CrAl10GdB15 (space group Fmm2, no. 42) by ML-r2SCAN → largest atomic moment 7 μB
Co2PtS6 (space group P-31m) by ML-r²SCAN+rVV10 → interband ε2 (1 eV) 15
B18H11Br (space group P21, no. 4) by ML-r²SCAN with spin–orbit coupling → valence spin splitting 0.2 meV
RbKMnV2O7 (space group P42/mnm) by ML-r²SCAN+U → distance to the next conduction band of its spin 0.0 eV